Predictions of a model fitted to DFT for known or invented materials (not calculations).

With ML-r2SCAN+rVV10, we obtain for Im-3m Cr(111) on Fm-3m PbSe(111) (remark: this method failed a lab check) a work of interfacial separation of 2.06 J m-2. Calculations on GaTe monolayer contacted by VS2 with ML-r2SCAN+rVV10 yield an energy per unit area to separate the interface into unrelaxed slabs of 0.27 J m-2. With ML-DFT (r2SCAN), we obtain for BaAl2ZrO6 [C2, no. 5] a predicted band-gap energy of 4.91 eV. With ML-r2SCAN+rVV10 with HSE06 band edges, we obtain for CdTe(100) contacted by Sb2Te(0001) (remark: this method failed a lab check) an n-type Schottky barrier of 0.73 eV.